Values estimated by a neural network (not calculations)

We ran ML-hybrid DFT (HSE06) on amorphous La36Si33Ta31 oxide (remark: a learned potential made the glass) and found that its predicted band gap E_g including band-tail states is 5.26 eV.